Neural-network predictions for materials that may not exist (not calculations):

Task: estimate the ML-r2SCAN+rVV10 result for rhombohedral RbLuSe2(10-14) covered by orthorhombic Co2Si(100) (remark: this method failed a lab check).
Answer: ideal work of separation (W_sep) 1.67 J m-2

Q: What does ML-DFT (r2SCAN) give for Fe–Cr–B metallic glass (69 at.% Fe, 14 at.% Cr and 17 at.% B) (remark: a learned potential made the glass)?
A: The formation energy is 0.13 eV atom⁻¹.

Task: estimate the ML-r2SCAN with HSE06 band edges result for a Ni-on-Ti substitution in Sc2Ti4O11 [C2/c] (remark: further charges may be stable).
Answer: acceptor level (−1/0) above Ev 1.75 eV

Task: estimate the ML-DFT (r2SCAN) result for Bi5Mo4Ga [P4/mmm].
Answer: modulus of rigidity 22.4 GPa

Q: What does ML-r2SCAN+rVV10 give for a two-layer FeOBr slab (remark: this method failed a lab check)?
A: The work of adhesion (Wad) is 0.232 J m-2.

Task: estimate the ML-r2SCAN+rVV10 result for a-Si0.62Sr0.2Y0.18Ox (remark: a learned potential made the glass).
Answer: formation energy -3.24 eV atom⁻¹

Q: What does ML-DFT (r2SCAN) give for ErPdPb [P-62m]?
A: The E_form is -0.79 eV atom⁻¹.

Task: estimate the ML-r2SCAN+rVV10 result for In(101)/Sn-terminated Zr2SnC(0001) (remark: this method failed a lab check).
Answer: separation work 1.48 J m-2